Estimates from a network trained on simulations for real and hypothetical materials (not calculations).

| compound | space group | functional | result |
|---|---|---|---|
| C24H20BRb | #121 | ML-r²SCAN+rVV10 | in-plane (ab) hole effective mass 16 m_0 |
| Cmcm YGe3(010) on an I-42d CuGaS2(101) substrate | - | ML-r²SCAN+rVV10 | interface dipole barrier -1.8 eV |
| Sr2AlSbO6 | #225 | ML-r²SCAN shifted to the HSE06 gap | Abbe coefficient 52 |
| Cs3AlCo2F12 | C2/m | ML-r²SCAN+U and HSE06 | total IR intensity 5162 km/mol |